Surrogate-model predictions

TiRe(110)/SnS(100) interface; ML-estimated r²SCAN+rVV10 (remark: this method failed a lab check: work of separation); separation work 2.9 J/m2